Machine-learning estimates, not calculations

- I-42m Cu2ZnGeS4(001) on Cmcm InPO4(011): estimated r2SCAN+rVV10 work of interfacial separation 0.56 J m⁻²